# Neural-network predictions for possibly hypothetical materials

crystal  space group  theory  result
nickel zinc germanide (Ni₉Zn₂Ge)  Imma, #74  ML-r²SCAN  elastic constant (C44) 120.9 GPa
potassium zinc nickel hydride (K₃ZnNi₂H₉)  P4/mmm, #123  ML-r²SCAN+U shifted to the HSE06 gap  birefringence at long wavelengths 0.119